Machine-learning estimates, not calculations

{"compound": "Al2O3", "space_group": "C2/m", "system": "N_int(+3), θ-phase", "method": "ML-estimated HSE06", "diffusion barrier [eV]": 1.3}
{"compound": "In2O3", "space_group": "Ia-3", "system": "mobile interstitial Sb with charge -1, bixbyite", "method": "ML-predicted HSE06", "migration barrier [eV]": 1.45}
{"compound": "ZnS", "system": "interstitial Sb atoms in the +1 charge state, zinc-blende", "method": "estimated r2SCAN", "diffusion barrier [eV]": 0.77}
{"compound": "ZrO2", "system": "vacancy-mediated As_O (V_O partner) [+3], monoclinic", "method": "ML-HSE06", "migration barrier [eV]": 2.57}
{"compound": "zinc-blende ZnTe", "system": "Fe on Zn moving with a neighbouring V_Zn in charge state -3", "method": "ML-estimated r2SCAN", "energy barrier for diffusion (excluding formation) [eV]": 1.22}
{"compound": "bixbyite Y2O3", "system": "interstitial Cd atoms in the 0 charge state", "method": "estimated r2SCAN", "migration energy [eV]": 0.65}
{"compound": "TaC", "space_group": "Fm-3m", "system": "Ta-site Hf with an adjacent Ta vacancy, rock-salt", "method": "surrogate r2SCAN", "diffusion barrier [eV]": 4.9}
{"compound": "Cu2O", "space_group": "Pn-3m", "system": "0 state of diffusing Ar interstitials, cuprite", "method": "ML-estimated HSE06", "diffusion barrier [eV]": 0.33}
{"compound": "SiC", "system": "vacancy-assisted Sn on C sites (with V_C) [-1], 3C", "method": "surrogate HSE06", "activation energy for migration [eV]": 5.87}
{"compound": "Sc2O3", "space_group": "Ia-3", "system": "migration of interstitial W, bixbyite, charge +2", "method": "ML-predicted r2SCAN", "hopping barrier for long-range diffusion [eV]": 2.34}
{"compound": "BN", "space_group": "F-43m", "system": "Ge substituting B and migrating via a B vacancy carrying total charge -2, zinc-blende", "method": "surrogate r2SCAN", "migration barrier [eV]": 3.68}
{"compound": "SiO2", "system": "Cu on interstitial sites carrying total charge +2, α-quartz", "method": "ML-estimated HSE06", "diffusion barrier [eV]": 0.12}
{"compound": "Si2N2O", "system": "diffusing Cu interstitials, q = -1, orthorhombic", "method": "estimated r2SCAN", "energy barrier for diffusion (excluding formation) [eV]": 0.42}
{"compound": "Si", "system": "Sb interstitial, q = -1, diamond-cubic", "method": "ML-predicted r2SCAN", "migration barrier [eV]": 0.91}
{"compound": "GaN", "system": "+3 state of the I_N–V_N complex, wurtzite", "method": "surrogate HSE06", "rate-limiting migration barrier [eV]": 4.16}
{"compound": "NiSi", "space_group": "Pnma", "system": "W migration by the vacancy mechanism, orthorhombic, on Ni's site, paired with a vacancy of Ni", "method": "estimated r2SCAN", "activation energy for migration [eV]": 2.56}
{"compound": "Nb", "space_group": "Im-3m", "system": "Ga_Nb + V_Nb complex, bcc", "method": "surrogate r2SCAN", "kinetic barrier to long-range diffusion [eV]": 1.01}
{"compound": "zinc-blende ZnSe", "system": "diffusing Ti interstitials in the +1 charge state", "method": "ML-HSE06", "long-range migration barrier [eV]": 1.34}
{"compound": "CdTe", "system": "substitutional S on the Te sublattice diffusing with a Te vacancy carrying total charge 0, zinc-blende", "method": "ML-predicted r2SCAN", "energy barrier for diffusion (excluding formation) [eV]": 1.59}
{"compound": "ZrSiO4", "space_group": "I41/amd", "system": "S migration by the vacancy mechanism, zircon-type, on O's site, paired with a vacancy of O, charge 0", "method": "ML-estimated r2SCAN", "migration barrier [eV]": 4.02}
{"compound": "InGaAs2", "space_group": "P-4m2", "system": "+1 state of Li on interstitial sites, ordered zinc-blende", "method": "ML-predicted r2SCAN", "migration enthalpy [eV]": 0.48}
{"compound": "YF3", "space_group": "Pnma", "system": "mobile interstitial Ga with charge +3, orthorhombic", "method": "ML-estimated r2SCAN", "energy barrier for diffusion (excluding formation) [eV]": 1.66}
{"compound": "wurtzite ZnO", "system": "interstitial P atom, q = -1", "method": "ML-estimated r2SCAN", "diffusion barrier [eV]": 1.14}
{"compound": "GeO2", "system": "interstitial Cr atoms carrying total charge +4, α-quartz", "method": "ML-estimated r2SCAN", "rate-limiting migration barrier [eV]": 1.04}